Estimated by a model fitted to DFT

With estimated hybrid DFT (HSE06), we obtain for Si on S's site next to Zr on Mo's site in 2H-MoS2 [P63/mmc] (remark: shallow levels aren't counted) a charge-state transition level (0/1−) under the CBM of 1.11 eV.
With surrogate hybrid DFT (HSE06), we obtain for F at an interstitial site next to vanadium at an interstitial site in cubic BAs [F-43m, No. 216] an E_bind (EF at the CBM, positive = bound) of 0.59 eV.
Calculations on a Ga-on-Al substitution next to an In-on-Al substitution (Ga_Al–In_Al) in sapphire (Al2O3) with surrogate hybrid DFT (HSE06) (remark: shallow levels aren't counted) yield a charge-state transition level (0/2−) referenced to the VBM of 7.36 eV.
With ML-hybrid DFT (HSE06), we obtain for a Hf-on-Al substitution next to a S-on-O substitution (Hf_Al–S_O) in rhombohedral LaAlO3 an E_bind (neutral defects, positive = bound) of -0.01 eV.
With ML-estimated hybrid DFT (HSE06), we obtain for a Ti-on-Zn substitution next to a Zn-on-O antisite defect (Ti_Zn–Zn_O) in indium gallium zinc oxide InGaZnO4 [P2/m, No. 10] (an ordered alloy) (remark: shallow levels aren't counted) a charge-state transition level (1+/0) referenced to the VBM of 1.82 eV.
Calculations on an In-on-Ga substitution next to a N-on-P substitution (In_Ga–N_P) in zinc-blende GaP with ML-hybrid DFT (HSE06) yield an E_bind ((In_Ga–N_P)[0] from In_Ga[0] + N_P[0], positive = bound) of 0.25 eV.
Calculations on Se on O's site next to interstitial N in monoclinic HfO2 [P21/c] with surrogate hybrid DFT (HSE06) yield an E_bind (neutral defects, positive = bound) of 0.36 eV.
Calculations on a substitutional Al impurity next to a substitutional In impurity (Al_Ge–In_Ge) in Ge-I with estimated hybrid DFT (HSE06) (remark: shallow levels aren't counted) yield a charge-state transition level (1−/2−) referenced to the VBM of 0.37 eV.
With ML-hybrid DFT (HSE06), we obtain for an Ag-on-Ge substitution next to a Ga-on-Si substitution (Ag_Ge–Ga_Si) in zinc-blende Si0.5Ge0.5 (an ordered alloy) an E_bind ((Ag_Ge–Ga_Si)[1−] from Ag_Ge[0] + Ga_Si[1−], positive = bound) of 0.33 eV.
Calculations on an Ag-on-In substitution next to a Cd-on-In substitution (Ag_In–Cd_In) in cubic In2O3 with ML-hybrid DFT (HSE06) yield an E_bind ((Ag_In–Cd_In)[2−] from Ag_In[1−] + Cd_In[1−], positive = bound) of -0.11 eV.
With ML-predicted hybrid DFT (HSE06), we obtain for a Fe-on-Y substitution next to a Zn-on-Y substitution (Fe_Y–Zn_Y) in cubic Y2O3 (remark: shallow levels aren't counted) a charge-state transition level (1+/0) referenced to the VBM of 0.94 eV.
Calculations on Ta_i migration in scandium oxide Sc2O3 [Ia-3, No. 206] (bixbyite, triply positive) with ML-predicted hybrid DFT (HSE06) yield a migration barrier of 2.35 eV.